Neural-network predictions for possibly hypothetical materials (not simulated directly).

Q: What does ML-r2SCAN+U give for PrVO3 in P-1 (at 300 K)?
A: The isotopically pure lattice thermal conductivity is 5.1 W/(m K).

Task: estimate the ML-r2SCAN result for La2AlTlRh6O15 in Ibca (temperature: 300).
Answer: mean lattice thermal conductivity with one isotope of each element at 300 K by the Boltzmann equation in r2SCAN 5.2 W/(m K)

Q: What does ML-r2SCAN give for As2O5 in P41212 (at 300 K)?
A: The isotopically pure lattice thermal conductivity is 5.0 W/(m K).

Task: estimate the ML-r2SCAN result for Ba23HgMo8O48 in P-1 (at 300 kelvin).
Answer: isotopically pure lattice thermal conductivity 0.89 W/(m K)

Task: estimate the ML-r2SCAN+rVV10 result for WBO3 in P-3m1 (temperature: 300).
Answer: mean lattice thermal conductivity with one isotope of each element at 300 K by the Boltzmann equation in r2SCAN 55 W/(m K)

Task: estimate the ML-r2SCAN+rVV10 result for Y2S3 in R-3.
Answer: mean lattice thermal conductivity with one isotope of each element at 300 K by the Boltzmann equation in r2SCAN 5.0 W/(m K)

Task: estimate the ML-r2SCAN+rVV10 result for Mg2ZnS3 in Cc.
Answer: mean lattice thermal conductivity with one isotope of each element at 300 K by the Boltzmann equation in r2SCAN 13.5 W/(m K)

Q: What does ML-r2SCAN+rVV10 give for CsPaAs2 in P63/mmc (at 300 kelvin)?
A: The isotopically pure lattice thermal conductivity is 3.5 W/(m K).

Q: What does ML-r2SCAN give for Na7Y4Sc4AgS16 in Cmcm (at 300 kelvin)?
A: The isotopically pure lattice thermal conductivity is 1.45 W/(m K).

Task: estimate the ML-r2SCAN result for Ca2NH in R-3m (at 300 kelvin).
Answer: isotopically pure lattice thermal conductivity 9.7 W/(m K)

Q: What does ML-r2SCAN+rVV10 give for KLi3SiS4 in P-1 (at 300 kelvin)?
A: The isotopically pure lattice thermal conductivity is 1.16 W/(m K).

Q: What does ML-r2SCAN give for KAl3GeSb2 in P42/mmc (temperature: 300)?
A: The mean lattice thermal conductivity with one isotope of each element at 300 K by the Boltzmann equation in r2SCAN is 2.49 W/(m K).

Task: estimate the ML-r2SCAN result for C12H9BrO in Cc.
Answer: mean lattice thermal conductivity with one isotope of each element at 300 K by the Boltzmann equation in r2SCAN 1.33 W/(m K)

Q: What does ML-r2SCAN+rVV10 give for La2ScTiS6 in P21/c (at 300 K)?
A: The isotopically pure lattice thermal conductivity is 2.29 W/(m K).

Task: estimate the ML-r2SCAN result for PbTiHfO6 in P-31c (at 300 K).
Answer: isotopically pure lattice thermal conductivity 5.6 W/(m K)

Task: estimate the ML-r2SCAN result for K8Cd5As8P2 in P21/m (temperature: 300).
Answer: mean lattice thermal conductivity with one isotope of each element at 300 K by the Boltzmann equation in r2SCAN 0.69 W/(m K)

Task: estimate the ML-r2SCAN result for Sr3B2N4 in P212121 (at 300 kelvin).
Answer: isotopically pure lattice thermal conductivity 1.44 W/(m K)

Task: estimate the ML-r2SCAN result for PtHfO4 in Pmn21.
Answer: mean lattice thermal conductivity with one isotope of each element at 300 K by the Boltzmann equation in r2SCAN 25.7 W/(m K)

Q: What does ML-r2SCAN+U give for MnRh2O4 in P2/m (at 300 kelvin)?
A: The isotopically pure lattice thermal conductivity is 10.4 W/(m K).

Task: estimate the ML-r2SCAN+U result for Ba2FeGaO5 in Pnma (at 300 kelvin).
Answer: isotopically pure lattice thermal conductivity 2.64 W/(m K)

Q: What does ML-r2SCAN give for KFeS2 in P2/m (at 300 K)?
A: The isotopically pure lattice thermal conductivity is 1.36 W/(m K).

Task: estimate the ML-r2SCAN result for SiB12C2 in Cm (at 300 K).
Answer: isotopically pure lattice thermal conductivity 91 W/(m K)

Task: estimate the ML-r2SCAN result for Sr2ZnP2 in I4/mmm (temperature: 300).
Answer: mean lattice thermal conductivity with one isotope of each element at 300 K by the Boltzmann equation in r2SCAN 3.7 W/(m K)

Q: What does ML-r2SCAN give for ZnSn(SO4)2 in R-3?
A: The mean lattice thermal conductivity with one isotope of each element at 300 K by the Boltzmann equation in r2SCAN is 1.21 W/(m K).